Estimates from a network trained on simulations for real and hypothetical materials (not calculations):

[ML-r²SCAN+rVV10] Ba3 F2 O6 W2 in C2/m: Debye temperature of the mean phonon frequency = 523 K
[ML-r2SCAN] Cr4InCuSe2S6 in P-3m1: Debye temperature of the mean phonon frequency = 415 K
[ML-r²SCAN+rVV10] As2 Mg1 Te1 in I-42d: Debye temperature of the mean phonon frequency = 308 K
[ML-r²SCAN+rVV10] In3 Nb3 Se12 Sr1 Zr3 in R-3m: Debye temperature of the mean phonon frequency = 269 K
[ML-r²SCAN+rVV10] I6 K2 Tc1 in P2_1/c: Debye temperature of the mean phonon frequency = 168 K
[ML-r2SCAN] Cd3 F17 Pd1 Y3 in P-1: Debye temperature of the mean phonon frequency = 470 K
[ML-r²SCAN+rVV10] Ga7 Sb4 Sc1 Se24 in C2/m: Debye temperature of the mean phonon frequency = 277 K
[ML-r2SCAN] Cr1 Na1 P2 S6 in Fdd2: Debye temperature of the mean phonon frequency = 508 K
[ML-r²SCAN+rVV10] BiMnO2Cl in Pnma: Debye temperature of the mean phonon frequency = 468 K
[ML-r2SCAN] Ca1 Cd3 Mg4 O24 Ti8 in C2/c: Debye temperature of the mean phonon frequency = 716 K
[ML-r²SCAN+U] F6 Fe1 In1 in R-3: Debye temperature of the mean phonon frequency = 536 K
[ML-r2SCAN] K2 O12 Sr1 V4 in P4/nbm: Debye temperature of the mean phonon frequency = 711 K
[ML-r²SCAN+U] Co3 O9 Pt1 Ru2 in P6_3/mmc: Debye temperature of the mean phonon frequency = 695 K
[ML-r2SCAN] Bi1 O7 Sm3 in Amm2: Debye temperature of the mean phonon frequency = 577 K
[ML-r2SCAN] Sr2Ga in I4/mcm: Debye temperature of the mean phonon frequency = 173 K
[ML-r2SCAN] C2 Ga1 Ta3 in P6_3/mmc: Debye temperature of the mean phonon frequency = 602 K